Surrogate-model predictions

compound & space group & case & theory & remark & result \\
\hline
zinc-blende silicon carbide & - & Si vacancy defect neighboring a Cl-for-C substitution & ML-predicted HSE06 & - & binding energy (positive if they attract) (Cl_C(+3) + v_Si(-1) → Cl_C–v_Si(+2)) 4.39 eV \\
monoclinic HfO2 & P21/c & O on Hf's site next to a vacancy of O & ML-HSE06 & shallow levels aren't counted & transition level above valence band (-3/-4) 4.96 eV \\